Estimates, from a fitted model

# ML-estimated band gap [eV]; ML-estimated Debye θ [kelvin]; ML-estimated melting point [kelvin]; ML-estimated formation enthalpy [eV atom⁻¹]
Ba$_{1.7}$Be$_{0.3}$Cu$_2$Cd$_2$S$_5$: 2.3, 259, 1300, -1.17
Pr$_{0.8}$Sm$_{1.2}$O$_3$: 4.5, 376, 2400, -3.78
La3PSe5Br1.94Cl0.06 (Cc): 2.2, 203, 1300, -1.76
K5Ga3Ge3Se13: 2.2, 181, 970, -0.91
In2RuNiO6: 1.0, 418, 1600, -1.50
NaPrIn$_4$S$_8$: 2.0, 254, 1300, -1.12
CeSeO: 1.6, 294, 2000, -2.92
TiSi0.8Sn0.2Ru2: 0.19, 519, 2300, -0.84
Gd$_4$PH$_8$Cl: 2.3, 353, 1400, -1.01
Cu$_3$SnAs$_2$O$_{10}$ (P2$_1$/m): 2.9, 374, 1300, -1.30
Cu$_3$Sb$_6$IS$_{10}$: 1.3, 222, 830, -0.32
La$_2$Se$_{0.2}$Te$_{0.8}$O$_6$: 4.1, 373, 2000, -2.79
Mg$_4$MnCuN$_4$: 1.6, 554, 1600, -0.76
TaMo$_2$O$_4$: 1.0, 402, 1800, -2.13
BaZn5Sb4: 0.07, 213, 1100, -0.36
Na$_{0.51}$K$_{0.49}$AsSe$_2$: 1.9, 171, 680, -0.63